# Output of a DFT surrogate for possibly hypothetical materials

[ML-DFT-r2SCAN] amorphous Ti36Ta36Zr28 oxide (remark: a learned potential made the glass): static dielectric constant = 23.3